Machine-learning estimates, not calculations

{"formula": "Ti2InN(0001) (P6_3/mmc) on a SrAg5(0001) (P6/mmm) substrate", "xc": "ML-r2SCAN+rVV10", "ideal work of separation (W_sep) [J/m2]": 3}
{"formula": "CoPt(001) (P4/mmm) on a Ba3In2O6(001) (I4/mmm) substrate", "xc": "ML-r2SCAN+rVV10", "remark": "this method failed a lab check: work of separation", "ideal work of separation (W_sep) [J/m2]": 1}
{"formula": "AuSn(10-11) (P6_3/mmc) on an AlB2(10-11) (P6/mmm) substrate", "xc": "ML-r2SCAN+rVV10", "ideal work of separation (W_sep) [J/m2]": 1.6}
{"formula": "MgPd(111) (Pm-3m) on a CaGeN2(001) (I-42d) substrate", "xc": "ML-r2SCAN+rVV10", "remark": "this method failed a lab check: work of separation", "ideal work of separation (W_sep) [J/m2]": 2.1}
{"formula": "Zn(0001)/LaInO3(100) (orthorhombic perovskite structure)", "xc": "ML-r2SCAN+rVV10", "remark": "this method failed a lab check: a work of adhesion's change between two substrates", "separation work [J/m2]": 1.1}
{"formula": "Nb(111) (Im-3m) on a NbIr(110) (P4/mmm) substrate", "xc": "ML-r2SCAN+rVV10", "ideal work of separation (W_sep) [J/m2]": 5}
{"formula": "Ra(110) (Im-3m) on a PtSn2(110) (Fm-3m) substrate", "xc": "ML-r2SCAN+rVV10", "ideal work of separation (W_sep) [J/m2]": 1.5}
{"formula": "ScPd3(100) (Pm-3m) on a NiB(010) (Cmcm) substrate", "xc": "ML-r2SCAN+rVV10", "ideal work of separation (W_sep) [J/m2]": 3.3}
{"formula": "SiO2(01-11) (P3_221) on an Ag2GeO3(001) (P2_12_12_1) substrate", "xc": "ML-r2SCAN+rVV10", "ideal work of separation (W_sep) [J/m2]": 2.4}
{"formula": "GaN(10-10) (P6_3mc) on an AgCd2GaS4(110) (Pmn2_1) substrate", "xc": "ML-r2SCAN+rVV10", "ideal work of separation (W_sep) [J/m2]": 0.9}
{"formula": "P63/mmc Ti2GaN(0001) on Fm-3m ScB12(111)", "xc": "ML-r2SCAN+rVV10", "ideal work of separation (W_sep) [J/m2]": 8.5}
{"formula": "Al(100) (Fm-3m) on a NaHoS2(10-14) (R-3m) substrate", "xc": "ML-r2SCAN+rVV10", "remark": "this method failed a lab check: work of separation", "ideal work of separation (W_sep) [J/m2]": 0.8}
{"formula": "NbRh3(100) (Pm-3m) on a W2B(001) (I4/mcm) substrate", "xc": "ML-r2SCAN+rVV10", "ideal work of separation (W_sep) [J/m2]": 6.5}
{"formula": "I4/mmm Pa(101) on Pm-3m Cu3Au(110)", "xc": "ML-r2SCAN+rVV10", "ideal work of separation (W_sep) [J/m2]": 3.9}
{"formula": "Mo3B2(201) (P4/mbm) on a Fe(100) (Im-3m) substrate", "xc": "ML-r2SCAN+rVV10", "ideal work of separation (W_sep) [J/m2]": 4.3}
{"formula": "YSi2(10-10) (P6/mmm) on a NbPd3(001) (I4/mmm) substrate", "xc": "ML-r2SCAN+rVV10", "ideal work of separation (W_sep) [J/m2]": 4.7}
{"formula": "AuBr(001) (P4_2/ncm) on a HfZrO4(101) (P-1) [baddeleyite (-101)] substrate", "xc": "ML-r2SCAN+rVV10", "ideal work of separation (W_sep) [J/m2]": 0.3}
{"formula": "Cu(110) (Fm-3m) on a Ta2Ni(110) (I4/mcm) substrate", "xc": "ML-r2SCAN+rVV10", "ideal work of separation (W_sep) [J/m2]": 4.4}
{"formula": "NbRh3(100) (Pm-3m) on a Cs2S(100) (Pnma) substrate", "xc": "ML-r2SCAN+rVV10", "remark": "this method failed a lab check: work of separation", "ideal work of separation (W_sep) [J/m2]": 0.6}
{"formula": "CrO2(100) (P4_2/mnm) on a VP(10-10) (P6_3/mmc) substrate", "xc": "ML-r2SCAN+rVV10", "ideal work of separation (W_sep) [J/m2]": 1.6}
{"formula": "Sr(111)/SiC(11−20) (4H structure)", "xc": "ML-r2SCAN+rVV10", "remark": "this method failed its lab check", "separation work [J/m2]": 2.1}
{"formula": "TmAu(110) (Pm-3m) on a HfO2(001) (P4_2/nmc) substrate", "xc": "ML-r2SCAN+rVV10", "remark": "this method failed a lab check: work of separation", "ideal work of separation (W_sep) [J/m2]": 1.8}
{"formula": "Ti6Ge5(011) (Ibam) on a RbLaO2(0001) (R-3m) substrate", "xc": "ML-r2SCAN+rVV10", "remark": "this method failed a lab check: work of separation", "ideal work of separation (W_sep) [J/m2]": 0.4}
{"formula": "Ni2Si(100) (Pnma) on a SrCl2(110) (Fm-3m) substrate", "xc": "ML-r2SCAN+rVV10", "remark": "this method failed a lab check: work of separation", "ideal work of separation (W_sep) [J/m2]": 0.9}